Surrogate-model predictions for real and hypothetical materials (not calculations).

[ML-r2SCAN with HSE06 band edges] Li2BaSiS4 (space group I-42m, No. 121), V_Si defect, in the growth regime where the defect forms most readily (remark: further charges may be stable): formation energy with Fermi level in mid gap = 2.4 eV
[ML-r2SCAN with HSE06 band edges] MgO (space group I4/mmm, No. 139), H_i defect, in the growth regime where the defect forms most readily (remark: further charges may be stable): formation energy with Fermi level in mid gap = 2.1 eV
[an ML model of the study of a defect (r2SCAN, against HSE06's band edges)] BaTi4O9 (space group Pmmn, No. 59), F_i defect (remark: further charges may be stable): defect's formation energy in mid-gap, under the growth that favours it = 1.4 eV
[ML-r2SCAN+rVV10 with HSE06 band edges] Cs9La3UH4S9 (space group Pc, No. 7), U_i defect, in the growth regime where the defect forms most readily (remark: further charges may be stable): formation energy with Fermi level in mid gap = 2.7 eV
[ML-r2SCAN with HSE06 band edges] CaCoSi4O10 (space group P4/ncc), Ca on Si's site, in the growth that favours it most (remark: further charges may be stable): formation energy with Fermi level in mid gap = 3.0 eV
[ML-r2SCAN with HSE06 band edges] Ca3GaN3 (space group C2/m, No. 12), Ga_N defect, in the growth regime where the defect forms most readily (remark: further charges may be stable): formation energy with Fermi level in mid gap = 4.0 eV
[ML-r2SCAN with HSE06 band edges] Ga5As3S3 (space group Pmm2, No. 25), Mn_Ga defect, in the growth regime where the defect forms most readily (remark: further charges may be stable): formation energy with Fermi level in mid gap = 0.5 eV
[ML-r2SCAN+rVV10 with HSE06 band edges] AgScSeTe (space group Cc, No. 9), F_Se defect, in the growth regime where the defect forms most readily (remark: further charges may be stable): formation energy with Fermi level in mid gap = 1.8 eV
[ML-r2SCAN with HSE06 band edges] SrMoO4 (space group I41/a), F on O's site, in the growth that favours it most (remark: further charges may be stable): formation energy with Fermi level in mid gap = 0.3 eV
[ML-r2SCAN+rVV10 with HSE06 band edges] CsPuSnSe3 (space group P21/m), F on Se's site, in the growth that favours it most (remark: further charges may be stable): formation energy with Fermi level in mid gap = 1.1 eV
[an ML model of the study of a defect (r2SCAN, against HSE06's band edges)] Ga2O3 (space group C2/m), interstitial C (remark: further charges may be stable): defect's formation energy in mid-gap, under the growth that favours it = 3.3 eV
[ML-r2SCAN+rVV10 with HSE06 band edges] Al4SbAs3 (space group P-43m, No. 215), Si_Al defect, in the growth regime where the defect forms most readily (remark: further charges may be stable): formation energy with Fermi level in mid gap = 0.5 eV
[ML-r2SCAN+rVV10 with HSE06 band edges] CaAg2SiS4 (space group I222, No. 23), Ca_i defect, in the growth regime where the defect forms most readily (remark: further charges may be stable): formation energy with Fermi level in mid gap = 3.4 eV
[ML-r2SCAN with HSE06 band edges] SrGa2O4 (space group P2_1/c, No. 14), N_O defect, in the growth regime where the defect forms most readily (remark: further charges may be stable): formation energy with Fermi level in mid gap = 2.2 eV
[an ML model of the study of a defect (r2SCAN+rVV10, against HSE06's band edges, with one trapped carrier's self-interaction removed)] Zn2TeS (space group R3m, No. 160), Mn_Zn defect (remark: further charges may be stable): defect's formation energy in mid-gap, under the growth that favours it = -0.1 eV
[ML-r2SCAN with HSE06 band edges] C12H12CdN10O2 (space group P21/c), interstitial Cd, in the growth that favours it most (remark: further charges may be stable): formation energy with Fermi level in mid gap = 2.4 eV